BiIn2P (I-42d), (001) face by ML-RPBE -> adsorption energy of atomic carbon at the GGA-RPBE level 4.01 eV
crystalline AlTaC2/amorphous HfO2 stack by ML-DFT (r2SCAN) (remark: a learned potential made the glass; this method failed a lab check) -> effective work function of the metal on the dielectric 4.40 eV
SnTe3(VO4)6 (R3) by ML-hybrid DFT (HSE06) -> predicted bandgap energy 1.82 eV
SnHfO4 (Cmmm) by ML-DFT (r2SCAN) -> static k value 16.1
ZnAgPO4 (P21/c), strontium on the silver site, in the growth that favours it most by ML-r²SCAN with HSE06 band edges (remark: further charges may be stable) -> defect formation energy E^f for a mid-gap Fermi level 1.39 eV
Sc2Y3AsS6 (Cmc21) by ML-r²SCAN+rVV10 -> E_form -2.23 eV/atom
CoMoSi (Imma) by ML-DFT (r2SCAN) -> shear modulus G 160 GPa
PtPd (P4/mmm), neutral vacant palladium site, Pd-rich by ML-DFT (r2SCAN) -> E_form 0.96 eV